compound, space group, system, functional, remark, result
monoclinic CoCuSn3Zn, Pm, -, ML-DFT (r2SCAN), -, shear modulus 40.6 GPa
orthorhombic ordered Hf0.5Zr0.5TaCrO6, Ima2, at a temperature of 300 K, ML-r2SCAN+U, -, isotopically pure lattice thermal conductivity 4.3 W/(m K)
orthorhombic C4H4N2NiO10V4, Cmcm, (041) slab, ML-r2SCAN+rVV10, -, surface energy 0.76 J/m2
a-Si17.4Al14.6Y6.9Ti1.6O38.1N21.4, -, -, ML-hybrid DFT (HSE06), a learned potential made the glass, estimated gap with tail states 3.80 eV